Surrogate-model predictions

ML-predicted HSE06 gives a selenium atom occupying an oxygen site beside magnesium in place of one silicon atom in ZrSiO4 (I41/amd) a binding energy when E_F lies at mid-gap of 0.29 eV.

ML-HSE06 predicts that Be on Al's site next to Ca on Al's site in θ-Al2O3 has a pair binding energy (Be_Al(+1) + Ca_Al(+1) → Be_Al–Ca_Al(+2)) of 0.67 eV.

surrogate HSE06 gives migration of interstitial Br in TiO2 (I41/amd) (anatase, charge +3) a kinetic barrier to long-range diffusion of 1.34 eV.

surrogate HSE06 gives Cu on Ga's site next to interstitial C in β-Ga2O3 (remark: shallow levels aren't counted) a thermodynamic charge transition level (+3/+2) from the valence band of 0.28 eV.

estimated HSE06 gives interstitial K beside Al in place of one Zr atom in Hf0.5Zr0.5O2 in hafnia's polar orthorhombic form, with Hf and Zr in alternate (001) planes a binding energy (positive if they attract) (Al_Zr(-1) + K_i(-1) → Al_Zr–K_i(-2)) of 0.36 eV.

ML-predicted HSE06 gives the F_i-In_i complex in bixbyite In2O3 a binding energy (attraction positive) for F_i(-1) + In_i(+3) → F_i–In_i(+2) of 1.51 eV.

ML-r2SCAN predicts that Pt_int in charge state 0 in ZnS (F-43m) (zinc-blende) has a kinetic barrier to long-range diffusion of 0.79 eV.

surrogate HSE06 gives the nearest-neighbour configuration of one Fe atom in an interstitial position and Si on the As sublattice in zinc-blende GaAs a binding energy (positive if they attract) (Si_As(-1) + Fe_i(0) → Si_As–Fe_i(-1)) of 0.15 eV.